Estimates, from a fitted model

For each compound: ML-estimated Debye temperature [K]; ML-estimated volume per atom [Å³]
Zr0.8Te0.2As1.58Se0.39 = 328 20
BaSe2Al2Si2 = 295 25
SrIn4 = 163 28
Ni-Cu compound Ni0.92Cu0.08 = 456 11.0
Fe-Ga compound Fe3Ga2 = 358 13.3
Yb0.846Sr0.094Fe4Sb12.07 (ytterbium strontium iron antimonide) = 286 22
SmLuGe (samarium lutetium germanide) (I4/mmm) = 256 25
Hf6OsSb2 (hafnium osmium antimonide) = 256 21
B4 Cu4 Zr1 = 538 10.2
YBaCuO4 (yttrium barium copper oxide) = 401 13.8
SmGeCo = 314 18.8
HoSi2Ru3 = 416 15.4
Sr2YCoO6 = 441 13.2
Pb1 Si2 (Fm-3m) = 256 25
MgFeGe (magnesium iron germanide) (P4/nmm) = 363 15.8
Ce2Re3Ge5 (cerium rhenium germanide) = 268 18.5
Er1 Si1 Sn1 = 279 22
PrNiSb3 = 243 24
Ta8O41 = 242 14.5
Al2 Ge1 O4 = 518 12.3
B2GeW5 (I4/mcm) = 404 12.7
Nb-Mn compound Nb0.4Mn2.6 = 425 13.1
AsIr = 290 15.7
Sc3O4 (scandium oxide) = 694 11.5
Ge1 Rh1 Y1 = 342 18.6
Ba-Sn-Pd compound Ba3Sn4Pd8 = 175 23
La0.01Ca0.99Co1.86As2 (lanthanum calcium cobalt arsenide) = 276 16.5
Ca2Cu = 236 31
Cs2InAs2 (cesium indium arsenide) = 132 38
Ta2Nb1.7Si2.3 (tantalum niobium silicide) (P6_3/mmc) = 431 15.7
BaMn9Ge4 (barium manganese germanide) = 350 16.0
Ca1 Sb1 Se1 (Pnma) = 235 28